# Values estimated by a neural network for materials that may not exist

With ML-r2SCAN+rVV10, we obtain for C17H11SmO11 (P-1, No. 2) a K/G of 2.30.